Values estimated by a neural network (not first-principles results)

ML-DFT-HSE06 run on glassy Si0.82Ti0.18O2 (remark: a learned potential made the glass) finished: predicted electronic band gap taking tail states into account = 5.19 eV
ML-DFT-r2SCAN run on Nb4CIn3 (space group P63/mmc), (10-12) surface finished: surface energy per unit area = 1.77 J/m^2
ML-r2SCAN+rVV10 run on As2 S3 Si3 (space group P4_2/mnm) finished: predicted band gap Eg = 1.80 eV
ML-DFT-r2SCAN run on Ba1 O4 Sn3 (space group Pnnm) finished: static dielectric constant ε0 = 12.1
ML-r2SCAN+rVV10 run on As16 Hg7 Pt1 (space group Cm), (11-2) slab finished: surface energy per unit area = 0.44 J/m^2
ML-DFT-r2SCAN run on F3 Tl2 (space group P2_1/c) finished: predicted band gap Eg = 2.85 eV
ML-r2SCAN+rVV10 run on Ag2 Cl2 I1 Tl1 (space group P2_1/m) (remark: without LO-TO splitting) finished: top zone-centre optical mode = 215 cm⁻¹
ML-DFT-r2SCAN run on B1 Fe6 Ta2 (space group I4/mmm), (103) slab finished: r²SCAN adsorption energy of H = -0.92 eV
an ML model of a learned potential run on glassy Si0.74Y0.2La0.06O1.87 finished: volumetric mass density = 3.03 g/cc
ML-DFT-r2SCAN run on Hf1 Rh1 Si1 (space group Pnma) finished: ħω_p = 3.03 eV
ML-HSE06 + spin-orbit coupling run on MgS/In0.0625Al0.9375As0.25Sb0.75 on InP(001) (remark: this method failed a lab check) finished: Ec(In0.0625Al0.9375As0.25Sb0.75) - Ec(MgS) = -0.05 eV
ML-DFT-HSE06 run on Al2 Ge2 O7 (space group C2/c), antimony on the germanium site (Sb_Ge) (remark: further charges may be stable) finished: (+1/0) CTL above the VBM = 3.75 eV